# Properties predicted by machine learning for known or invented materials

CdPbF6 (R-3) by ML-DFT-r2SCAN => static dielectric constant 6.47
Sr3ScAs3 (R-3) by ML-r2SCAN+rVV10 => hole mass 1.11 m_e